Estimated by a model fitted to DFT

| Formula | Theory | Ideal work of separation (W_sep) [J m-2] |
|---|---|---|
| CaF2(111)/GeAsSe(001) interface | surrogate r2SCAN+rVV10 | 0.2 |
| KNdTe2(0001)/Al4C3(0001) interface | surrogate r2SCAN+rVV10 | 0.3 |